ML estimates for known or invented materials (not calculations):

With ML-r2SCAN+rVV10, we obtain for YSi2(001) (I4_1/amd) on AgZn(101) (P4/mmm) a contact potential across the interface of 0.0 eV.

Calculations on Fd-3m LiGa(111) on P4/mcc NbTe4(100) with ML-r2SCAN+rVV10 yield a contact potential across the interface of -1.9 eV.